Rough figures, taken from calculations and perturbed at random

alpha-GaN, lithium incorporated on the gallium sublattice next to cadmium incorporated on the gallium sublattice by approximate hybrid DFT (HSE06) => E_bind ((Cd_Ga-Li_Ga)²⁻ formed from Cd_Ga⁻ + Li_Ga⁻, isolated defects minus complex) -0.1 eV
β-Si3N4 (P63/m), C on Si's site next to P on Si's site by approximate hybrid DFT (HSE06) => ε(+/0) − Ev 3.18 eV
baddeleyite-type HfO2, lithium at an interstitial site next to scandium incorporated on the hafnium sublattice by approximate hybrid DFT (HSE06) => E_bind (neutral pair from neutral constituents, isolated defects minus complex) 5.48 eV
c-Si, substitutional nitrogen atom next to a substitutional gold atom by approximate hybrid DFT (HSE06) => E_bind (Fermi energy at mid-gap, isolated defects minus complex) 1.56 eV
alpha-quartz SiO2 (P3221), sodium at an interstitial site next to tin incorporated on the silicon sublattice by approximate hybrid DFT (HSE06) => E_bind (neutral pair from neutral constituents, isolated defects minus complex) 2.88 eV
corundum (Al2O3), missing aluminum atom next to lanthanum incorporated on the aluminum sublattice by approximate hybrid DFT (HSE06) (remark: La_Al–v_Al(0) can rearrange into a lower defect; the host may rearrange around La_Al–v_Al(0); La_Al–v_Al can rearrange into a lower defect) => ε(0/-) − Ev 1.66 eV
monoclinic ordered Hf0.5Zr0.5O2 (Pc), yttrium incorporated on the hafnium sublattice next to lanthanum incorporated on the zirconium sublattice, modeled as an ordered alloy by approximate hybrid DFT (HSE06) => E_bind ((La_Zr-Y_Hf)²⁻ formed from La_Zr⁻ + Y_Hf⁻, isolated defects minus complex) -0.26 eV
zinc-blende InP, missing phosphorus atom next to silicon incorporated on the indium sublattice by approximate hybrid DFT (HSE06) => E_bind ((Si_In-v_P)²⁺ formed from Si_In⁺ + v_P⁺, isolated defects minus complex) -0.37 eV